Neural-network predictions for real and hypothetical materials (not simulated directly)

We ran ML-r2SCAN+rVV10 on amorphous Al36Ba33B19Si12 oxynitride with 34% N (remark: a learned potential made the glass) and found that its density is 3.95 g/cm^3.
We ran ML-r2SCAN+U on Cs2AgCoSe4 (space group Amm2, orthorhombic) and found that its m_e* is 2.22 m_0.
When Y4Ge2C (space group Cmce, orthorhombic) is calculated with ML-r2SCAN, quasi-harmonic to first order, the α_V/3 at 300 K (r2SCAN) is 9.8 10⁻⁶/K.
When the orthorhombic V2B3(010)/trirutile ZnSb2O6(100) interface is calculated with ML-r2SCAN+rVV10 (remark: this method failed a lab check), the work of interfacial separation is 3.91 J/m^2.
When the (12-31) face of bismuth trioxide (space group P32, trigonal) is calculated with ML-r2SCAN meta-GGA, the E_surf is 0.30 J/m^2.
When Sc2RaSnO6 (space group P21/c, monoclinic) is calculated with ML-r2SCAN+U, the estimated band gap is 4.19 eV.
When IrTe2 deposited on H-terminated diamond(001) is calculated with ML-r2SCAN with HSE06 band edges (remark: this method failed a lab check), the electron Schottky barrier is 4.91 eV.
When platinum dissolved at low concentration in body-centered cubic aluminum is calculated with ML-r2SCAN meta-GGA, the enthalpy of solution from the pure element is -2.23 eV.
When Sr5Re3O15Br (space group P63cm, hexagonal) is calculated with ML-r2SCAN meta-GGA, the bulk modulus B_0 is 56 GPa.
We ran an ML model of a learned potential on glassy 42.9Y2O3–48.6SiO2–8.6TiO2 (mol%) and found that its density is 4.24 g/cm^3.
We ran an ML model of a dielectric-dependent hybrid+SOC on a β-Al1.25In0.25Ga0.5O3/β-(Al0.25Ga0.75)2O3 heterostructure, coherently strained to (−201)-oriented β-AlIn0.25Ga0.75O3 (remark: this method failed a lab check) and found that its conduction band discontinuity ΔE_c (positive if higher in β-Al0.5Ga1.5O3) is -0.44 eV.
When TlAlSe2 (space group I4/mcm, tetragonal) is calculated with ML-r2SCAN meta-GGA, the bulk modulus B_0 is 31.3 GPa.